Estimates from a network trained on simulations for known or invented materials (not simulated directly).

Compound; Method; Remark; Electron barrier [eV]
1L PdSe2 in contact with Sn(101); ML-r2SCAN+rVV10 with HSE06 band edges; this method failed a lab check; 0.69
monolayer BiOBr on CoSi2(110); ML-r2SCAN+rVV10 with HSE06 band edges; this method failed a lab check; -0.16